Estimates for ideal, clean interfaces

cubic BP(100)/cubic PbTe(100) interface by ML-estimated r2SCAN+rVV10 -> work of separation 1.55 J/m²
Cmc21 Rb2S3(100) on F-43m GaSb(110) by ML-estimated r2SCAN+rVV10 -> work of separation 0.64 J/m²
cubic Si(100)/rhombohedral BaTiO3(11-20) interface by ML-estimated r2SCAN+rVV10 -> work of separation 1.94 J/m²
P63/mmc Ti3SiC2(0001) on Pm-3m HoTl(110) by ML-estimated r2SCAN+rVV10 -> work of separation 3.23 J/m²
fcc Ag(110)/orthorhombic SiS2(110) interface by ML-estimated r2SCAN+rVV10 (remark: this method failed a lab check: work of separation) -> work of separation 0.4 J/m²
cubic RuSi(110)/perovskite GdGaO3(100) interface by ML-estimated r2SCAN+rVV10 -> work of separation 1.54 J/m²
D03 Fe3Si(110)/cubic ZnAl2O4(110) interface by ML-estimated r2SCAN+rVV10 (remark: this method failed a lab check: work of separation) -> work of separation 1.94 J/m²
fcc Pd(110)/perovskite LaRhO3(001) interface by ML-estimated r2SCAN+rVV10 (remark: this method failed a lab check: work of separation) -> work of separation 2.18 J/m²
tetragonal SnO2(110)/cubic ErAuSn(110) interface by ML-estimated r2SCAN+rVV10 -> work of separation 2.25 J/m²
cubic LaP(100)/rhombohedral Sb2Te2Se(0001) interface by ML-estimated r2SCAN+rVV10 -> work of separation 0.43 J/m²
trigonal Ac2O3(01-11)/rhombohedral NaInSe2(01-12) interface by ML-estimated r2SCAN+rVV10 -> work of separation 1.04 J/m²
hexagonal MgB2(10-11)/half-Heusler DyNiSb(100) interface by ML-estimated r2SCAN+rVV10 (remark: this method failed a lab check: work of separation) -> work of separation 2.27 J/m²
I41/amd Sn(110) on R-3m BaNiF6(11-20) by ML-estimated r2SCAN+rVV10 (remark: this method failed a lab check: work of separation) -> work of separation 1.57 J/m²
tetragonal Hf2Si(211)/rhombohedral CuGaO2(01-12) interface by ML-estimated r2SCAN+rVV10 (remark: this method failed a lab check: work of separation) -> work of separation 2.13 J/m²
tetragonal CoPt(100)/orthorhombic Ti6Ge5(110) interface by ML-estimated r2SCAN+rVV10 -> work of separation 4.37 J/m²
tetragonal FeNi(001)/A15 Nb3Au(100) interface by ML-estimated r2SCAN+rVV10 -> work of separation 4.31 J/m²
Pd(001) on Mo2C(110) (ζ-Fe2N structure) by ML-estimated r2SCAN+rVV10 (remark: this method has passed no lab check, and failed one on pairs that react) -> work of separation 4.21 J/m²
tetragonal TiH2(101)/cubic NiAl(111) interface by ML-estimated r2SCAN+rVV10 -> work of separation 2.71 J/m²
bcc Na(110)/cubic SrCl2(110) interface by ML-estimated r2SCAN+rVV10 (remark: this method failed a lab check: work of separation) -> work of separation 0.27 J/m²
orthorhombic Pd3S(001)/MoSi2-type TaNi2(112) interface by ML-estimated r2SCAN+rVV10 -> work of separation 4.45 J/m²
Pna21 ZnCl2(010) on F-43m NbFeSb(110) by ML-estimated r2SCAN+rVV10 -> work of separation 1.23 J/m²
hexagonal Pd2Si(11-21)/orthorhombic Co2Si(001) interface by ML-estimated r2SCAN+rVV10 -> work of separation 3.45 J/m²
P-43m Cu3VSe4(110) on Fd-3m La2Hf2O7(110) by ML-estimated r2SCAN+rVV10 -> work of separation 0.72 J/m²
I4/mmm NbPd3(001) on Im-3m Mo(111) by ML-estimated r2SCAN+rVV10 -> work of separation 4.6 J/m²
hexagonal TiB2(0001)/D03 LaMg3(100) interface by ML-estimated r2SCAN+rVV10 -> work of separation 3.33 J/m²
monoclinic TaAs2(20-1)/rock-salt CdO(100) interface by ML-estimated r2SCAN+rVV10 (remark: this method failed a lab check: work of separation) -> work of separation 0.99 J/m²
Fm-3m ErSb(100) on Fm-3m TaN(100) by ML-estimated r2SCAN+rVV10 -> work of separation 1.63 J/m²
hexagonal AuSn(0001)/rhombohedral NaTmS2(0001) interface by ML-estimated r2SCAN+rVV10 (remark: this method failed a lab check: work of separation) -> work of separation 0.94 J/m²
orthorhombic Mo2C(101)/trigonal SrZn2P2(0001) interface by ML-estimated r2SCAN+rVV10 (remark: this method failed a lab check: work of separation) -> work of separation 2.45 J/m²
tetragonal Cu2CdSiTe4(103)/hexagonal LiO(0001) interface by ML-estimated r2SCAN+rVV10 -> work of separation 0.52 J/m²
Hf(0001) on Ta-ended Ta2AlC(0001) (211 MAX structure) by ML-estimated r2SCAN+rVV10 (remark: this method has passed no lab check, and failed one on pairs that react) -> work of separation 4.75 J/m²
Pnma GdScO3(001) on Pnma YFeO3(001) by ML-estimated r2SCAN+rVV10 -> work of separation 3.51 J/m²